Predictions of a model fitted to DFT for real and hypothetical materials (not first-principles results):

With ML-r2SCAN with HSE06 band edges, we obtain for TaAl3/InAlAs2(001) (remark: this method failed a lab check) an n-SBH of 0.39 eV. Calculations on a F dopant on an O site (FO) in O3S (No. 40) with ML-HSE06 (remark: further charges may be stable) yield a (0/+) thermodynamic transition level above the valence band edge of 2.74 eV. With ML-HSE06, we obtain for the (011) surface of Nb3VIn3GaO12 (P21) (from the bulk band edges) an ionisation energy of 5.16 eV. Calculations on Hf3La4O12(031) (No. 2) (from the bulk band edges) with ML-r2SCAN yield an ionisation energy of 6.00 eV. With ML-r2SCAN+rVV10, we obtain for Fm-3m BaO(100) on 4H SiC(11-20) (remark: this method failed a lab check) an ideal work of separation of 2.15 J/m2. With ML-r2SCAN+rVV10 with HSE06 band edges, we obtain for the Li self-interstitial (Li_i) in InLiTe2 (No. 122) (remark: further charges may be stable) a (0/+) thermodynamic transition level above the valence band edge of 2.20 eV. Calculations on Na2PuSnTe4 (No. 10) with ML-r2SCAN+rVV10 yield a heat of formation of -0.99 eV/atom. Calculations on amorphous Cu54Ti46 oxide with ML-r2SCAN with HSE06's shift (remark: a learned potential made the glass; this method failed a lab check) yield an estimated Tauc band gap of 3.66 eV.